The numbers that follow are not calculations or measurements: all are machine-learned estimates of what the specified method would give. Some random noise has been added.

ML-r2SCAN puts the dopant segregation energy (positive if the dopant prefers the semiconductor interior to every interface site) for an interstitial chromium atom at the interface that SiGe (110) forms with Hf5Si3 (remark: an idealized interface) at -2.22 eV.
The ML-HSE06 number for the pair binding energy (positive means attraction) for neutral defects of O-site Si paired with an interstitial Cr atom (Si_O–Cr_i) in cubic scandium(III) oxide (Ia-3) is 3.8 eV.
Going by ML-HSE06, the cluster binding energy (isolated neutral vacancy and dopants minus the neutral cluster) for a vacancy decorated with one Al and one Sn on adjacent substitutional sites in diamond cubic Si (Fd-3m) should be 2.8 eV.
Next is a single tantalum interstitial at the Ge (111) face beneath a layer of Y (remark: an idealized interface), where ML-r2SCAN puts the interface segregation energy (referenced to the dopant inside the semiconductor, negative if the best interface site attracts it) at -2.14 eV.
Note that the ML-r2SCAN+rVV10 relaxed interfacial work of separation for the Pt (001)/wurtzite-type ZnO (10-10) boundary decorated with an amount of fluorine equivalent to 0.18 ML (remark: this method failed a lab check: a work of adhesion's change between two substrates) is 1.6 J/m^2.
Note that the ML-r2SCAN segregation energy (dopant energy at the best interface site minus that inside the semiconductor) for one zinc atom in place of a host Si atom placed at the amorphous Al2Mg2O5-on-Si (100) interface (remark: an idealized interface; a learned potential made the glass) is -0.2 eV.
The table lists the ML-HSE06 complex binding energy (neutral pair from neutral constituents, energy cost of separating the pair) for a nearest-neighbor Ca_Ge–Ca_Ge pair in zinc-blende SiGe (ordered mixed crystal) as 1.94 eV.
For a system consisting of a substitutional Bi impurity at the O site adjacent to a substitutional H impurity at the O site in cuprite Cu₂O, the ML-HSE06 E_bind (neutral pair from neutral constituents, energy cost of separating the pair) is 0.27 eV.
Using ML-HSE06, we find that the pairing energy (positive means attraction) for neutral pair from neutral constituents for a nearest-neighbor Na_{i}–Ag_{i} pair in cuprite (cuprous oxide) is 1.5 eV.
ML-r2SCAN interfacial segregation energy for the C_i defect at the Ge (100) face beneath a layer of Zn (remark: an idealized interface): about -2.7 eV.
We consider Cu on Ge's site next to Se on Si's site in zinc-blende SiGe (F-43m, an ordered alloy), for which the ML-HSE06 pair binding energy for neutral pair from neutral constituents (positive if bound) is 2.28 eV.
The ML-r2SCAN number for the best-site segregation energy of ErPt3 on SiGe (100) with interstitial titanium at the interface (remark: an idealized interface) is -2.82 eV.
With ML-HSE06, the overall binding energy for a dopant-vacancy complex of composition In2ZnV in diamond-cubic Ge (Fd-3m) (remark: all defects neutral) is about 3.1 eV.
The ML-HSE06 number for the interstitial trapping energy of the complex formed when the titanium interstitial joins a complex of one vacancy and four Al on adjoining lattice sites in germanium (Ge) (remark: all defects neutral) is 2.1 eV.
The E_bind (energy released on pairing) for neutral pair from neutral constituents obtained with ML-HSE06 for the Pd_{Hf}–Ba_{Hf} complex in orthorhombic hafnium oxide (Pca21) is 0.3 eV.
The ML-r2SCAN data give the segregation energy (dopant energy at the best interface site minus that inside the semiconductor) for beryllium on the Si sublattice at the buried interface of Ir2Si-covered SiGe (100) (remark: an idealized interface) as -1.1 eV.
